Estimates, from a fitted model

Columns: ML-estimated C12 [GPa]; ML-estimated total thermal conductivity [W/(m K)]; ML-estimated atomic volume [Å³ per atom]; ML-estimated formation enthalpy [eV/at.]
Cd2Te2Ag7S6P, 42, 0.270, 23.5, -0.29
BaTe2As2BrF11, 14, 0.79, 19.17, -2.18
Dy0.4Ce0.6, 19, 7.1, 33.4, -0.06
Zr6Sr3O9N4, 100, 3.72, 13.40, -3.02
Cu0.79Au0.21, 130, 196, 12.91, -0.06
YAg0.2Au0.8, 68, 26.0, 22.8, -0.72
Ca0.6Fe0.4, 18, 6.4, 27.9, 0.09
tetragonal Sm2Mn1.93Pd0.9Au0.1 (P4/mbm), 46, 2.31, 21.9, -0.38
K2SBr6, 13, 0.71, 30.6, -0.91
Nb3Sn0.85Bi0.15, 130, 8.6, 18.62, -0.18
GaKS2, 23, 2.77, 24.9, -1.26
Si0.9Sn0.1, 52, 21.8, 21.2, -0.01
VPdMo, 170, 30.2, 14.58, -0.13
Ba0.05Sr0.95, 11, 22.7, 56.1, -0.01
Mo2MgGd4O13, 80, 1.81, 12.55, -3.11
CdSeO4, 53, 3.83, 13.36, -1.09
Nb0.1Mo0.9, 160, 105, 15.72, -0.05
C0.98Rh0.02, 130, 290, 7.90, 0.05
Zr2TlNi2F13, 26, 1.47, 14.65, -3.16
Ag0.2S0.8, 15, 0.96, 22.7, -0.03
Rb0.6K0.4F, 15, 1.80, 21.1, -2.91
TiC0.8554Si0.0546, 100, 31.0, 10.94, -0.97
Re5Y5Sr6O25, 100, 2.71, 13.55, -2.90
BiBaBrF4, 23, 0.62, 19.29, -2.88